Neither calculated nor measured, every value below is a machine-learned model's estimate of what the named method would find. Some random noise has been added.

Applied to Ir(111) in contact with fluorite-type SrF<sub>2</sub>(110) across an interface containing Cl at a coverage of 0.60 ML (remark: not checked against measurements), ML-estimated r²SCAN gives the relaxed work of adhesion as 0.43 J/m².
With the ML-estimated r²SCAN+rVV10 functional, the relaxed work of adhesion for Nb(110) in contact with scheelite-type LiYF<sub>4</sub>(101) across an interface containing P at 2.2 atoms per nm² (remark: this method failed a lab check: a work of adhesion's change between two substrates) works out to about 0.9 J/m².
Applied to the Cu(001)/SiC(11-20) (4H type) junction incorporating 0.44 ML of S (remark: not checked against measurements), ML-estimated r²SCAN gives the work of separation as about 1.1 J/m².
ML-estimated r²SCAN+rVV10 | Au(001) bonded to FeB-type TiSi(110) with 7.2e14 atoms/cm² of O in between (remark: this method has passed no lab check, and failed one on pairs that react) | relaxed separation work | about 1.6 J/m²
Entry for the Bi(0001)-on-rhombohedral oxyfluoride-type YOF(0001) interface carrying 11.6 atoms of F per square nanometre (remark: not checked against measurements): ML-estimated r²SCAN relaxed separation energy per unit area = 0.3 J/m².
The predicted relaxed film-substrate work of separation for the Cu<sub>3</sub>Au(111)/CrB-type VB(101) interface after the addition of 11.8 atoms of N per square nanometre (remark: not checked against measurements), using ML-estimated r²SCAN, is about 1.0 J/m².
Estimated work of separation (relaxed separated slabs minus the joined interface, per unit area, with the impurity on its preferred side) for the Pb(111)/molybdenum disilicide-type MoSi<sub>2</sub>(001) interface with 1.4e15 atoms/cm² of N (remark: not checked against measurements) (ML-estimated r²SCAN): 0.62 J/m².
